Surrogate-model predictions

NbSe$_2$ (0001) deposited on NbSi$_2$ (0001)
functional: ML-r2SCAN+rVV10
interface separation energy: 1.3 J/m²